Surrogate-model predictions for materials that may not exist (not calculations).

We ran ML-r²SCAN on trigonal PdZrF6 (P-31c) (at 300 K) and found that its phonon frequency below which 90% of the heat is carried is 133 1/cm.
When monoclinic Tl3SbO4 (C2) (at 300 K) is calculated with ML-r²SCAN, the phonon frequency below which 90% of the heat is carried is 218 1/cm.
When triclinic Sr5Au2O8 (P-1) (at 300 K) is calculated with ML-r²SCAN, the phonon frequency below which 90% of the heat is carried is 163 1/cm.
We ran ML-r²SCAN on Ag2ZrSnS4 (I-4) (at 300 K) and found that its phonon frequency below which 90% of the heat is carried is 107 1/cm.
We ran ML-r2SCAN+U on triclinic BaCr2(P2O7)2 (P-1) (at 300 K) and found that its phonon frequency below which 90% of the heat is carried is 289 1/cm.
When hexagonal CaLa4Si3O13 (P63) (at 300 K) is calculated with ML-r²SCAN, the phonon frequency below which 90% of the heat is carried is 186 1/cm.
When tetragonal LuCr4Bi7As4O24 (P-421c) (at 300 K) is calculated with ML-r2SCAN+U, the phonon frequency below which 90% of the heat is carried is 278 1/cm.
We ran ML-r²SCAN on hexagonal Gd3FeInTe7 (P63) (at 300 K) and found that its phonon frequency below which 90% of the heat is carried is 81 1/cm.
When monoclinic LuMnO3 (P21/c) (at 300 K) is calculated with ML-r2SCAN+U, the phonon frequency below which 90% of the heat is carried is 291 1/cm.
When hexagonal Zn2Sn3O8 (P63mc) (at 300 K) is calculated with ML-r2SCAN+U, the phonon frequency below which 90% of the heat is carried is 154 1/cm.
We ran ML-r²SCAN on triclinic Cu2SrBeSe3S (P1) (at 300 K) and found that its phonon frequency below which 90% of the heat is carried is 98 1/cm.
When monoclinic RbSbSiS4 (P21/m) (at 300 K) is calculated with ML-r²SCAN, the phonon frequency below which 90% of the heat is carried is 141 1/cm.
When orthorhombic ordered Ta0.5Nb0.5SiN3 (Pmm2) (at 300 K) is calculated with ML-r²SCAN, the phonon frequency below which 90% of the heat is carried is 248 1/cm.
When ZnNbF6 (P42/m) (at 300 K) is calculated with ML-r2SCAN+U, the phonon frequency below which 90% of the heat is carried is 266 1/cm.
We ran ML-r2SCAN+U on Mn7FeCo7F31 (Pm) (at 300 K) and found that its phonon frequency below which 90% of the heat is carried is 177 1/cm.
When cubic Sr4MnSn3O12 (Im-3m) (at 300 K) is calculated with ML-r2SCAN+U, the phonon frequency below which 90% of the heat is carried is 290 1/cm.
We ran ML-r2SCAN+rVV10 on Cs2AuVS4 (Fddd) (at 300 K) and found that its phonon frequency below which 90% of the heat is carried is 98 1/cm.
We ran ML-r²SCAN on PrCaPO (R-3m) (at 300 K) and found that its phonon frequency below which 90% of the heat is carried is 139 1/cm.
When monoclinic La2ScSbO7 (Pc) (at 300 K) is calculated with ML-r²SCAN, the phonon frequency below which 90% of the heat is carried is 187 1/cm.
We ran ML-r²SCAN on hexagonal SrGaSbO (P63mc) (at 300 K) and found that its phonon frequency below which 90% of the heat is carried is 113 1/cm.
We ran ML-r²SCAN on monoclinic AuSc2NpO8 (C2/m) (at 300 K) and found that its phonon frequency below which 90% of the heat is carried is 237 1/cm.
We ran ML-r2SCAN+rVV10 on tetragonal AuGaSe2 (P42/m) (at 300 K) and found that its phonon frequency below which 90% of the heat is carried is 106 1/cm.
We ran ML-r²SCAN on rhombohedral Ba2CePoO6 (R-3) (at 300 K) and found that its phonon frequency below which 90% of the heat is carried is 341 1/cm.
When BaCr2(Nb2O7)2 (P-1) (at 300 K) is calculated with ML-r2SCAN+U, the phonon frequency below which 90% of the heat is carried is 271 1/cm.